## LaCaH [Cmcm], (130) surface
ML-r2SCAN results
WF: 2.79 eV

## Bi2OS2 [Pnma]
ML-r2SCAN results
remark: without LO-TO splitting
ω_max(Γ): 508 cm-1